These notes report only estimates from a machine-learned model of what the named methods would give, not calculations or measurements. Some random noise has been added.

For the Al2CV complex in Ge, the surrogate HSE06 total complex binding energy (summed formation energies of the neutral constituents minus that of the neutral cluster) is 1.1 eV.
We consider Si containing substitutional As on the Si site and the Cr_i defect as nearest neighbours, for which the surrogate HSE06 neutral complex binding energy is about 0.3 eV.
Surrogate HSE06 pairing energy (isolated neutral defects minus neutral pair, positive if bound) for the 1NN complex of a single Al interstitial with an interstitial Pd atom in SiGe, ordered as zinc blende (the real alloy is random): about 0.8 eV.
With exchange and correlation described by surrogate HSE06, the association energy (energy released on pairing, with all species neutral) for the 1NN complex of Ru at an interstitial site with substitutional Ca on the Si site in silicon is about 2.53 eV.
Density functional theory with surrogate HSE06 puts the total complex binding energy (summed formation energies of the neutral constituents minus that of the neutral cluster) for the vacancy-centred B2In2V cluster in silicon at 4.4 eV.
With surrogate HSE06, the attachment energy (one extra neutral interstitial joining a neutral cluster, positive if bound) for the complex formed when one Ti atom in an interstitial position joins a complex of one vacancy and three Zn on adjoining lattice sites in silicon is about 1.94 eV.
Using surrogate HSE06, we find that the binding energy (energy released when two neutral defects form a neutral pair) for the Li_i defect adjacent to a single Na atom replacing Ge in SiGe, ordered as zinc blende (the real alloy is random) is 1.9 eV.
